Ag2BeSnSe4 (space group Ccc2) | ML-r²SCAN | estimated bandgap: 0.47 eV